Estimates, from a fitted model

# ML-estimated average volume per atom [Å³]; ML-estimated highest optical phonon frequency [meV]
H4SnC4N4O2 12.19 421
As0.4Cl1.6HNF4 16.06 271
Tm2Si2Fe3 16.05 45.7
BaCBrNO 20.5 258
AgOSeY 18.02 56.9
PO2 13.53 166
K4Mn3B5As3O20 12.71 155
TmAs4Rh6 15.33 36.5